Machine-learning estimates, not calculations

Formula & Space group & Case & Method & Result \\
\hline
wurtzite AlN & - & nearest-neighbor pair of molybdenum substituting for aluminum and a lithium atom occupying an aluminum site & estimated HSE06 & neutral complex dissociation energy 4.74 eV \\
diamond & - & Mg_C-O_i pair & estimated HSE06 & neutral complex dissociation energy 4 eV \\
germanium & - & interstitial H next to interstitial Na & ML-HSE06 & binding energy (attraction positive) for H_i(-1) + Na_i(+1) → H_i–Na_i(0) 0.84 eV \\
rutile SnO2 & P42/mnm & Be on Sn's site next to interstitial Cu & ML-predicted HSE06 & pair binding energy for a Fermi level at the conduction band's bottom 2.05 eV \\
BN & F-43m & N_B-Si_B complex & estimated HSE06 & binding energy in the neutral charge state 2.11 eV \\
β-Ga2O3 & - & complex of Ge at a Ga site and a N atom at an interstitial site & ML-HSE06 & E_B (neutral) 1.91 eV \\
litharge-type SnO & - & nearest-neighbor pair of substitutional scandium on the tin sublattice and fluorine substituting for oxygen & estimated HSE06 & fixed-charge binding energy for F_O(+1) + Sc_Sn(+1) → F_O–Sc_Sn(+2) -0.05 eV \\
sphalerite ZnSe & - & nearest-neighbor pair of a V_Se vacancy and S replacing a Se atom & ML-predicted HSE06 & fixed-charge binding energy for S_Se(0) + v_Se(0) → S_Se–v_Se(0) 0.15 eV \\